Machine-learning estimates, not calculations

formula, method, remark, W_sep [J/m²]
P6_3/mmc Mo2GaC(0001)/Im-3m Na(111) interface, ML-estimated r²SCAN+rVV10, -, 1.44
I4/mcm Fe2B(001)/Fm-3m SrO(100) interface, ML-estimated r²SCAN+rVV10, this method failed a lab check: work of separation, 2.17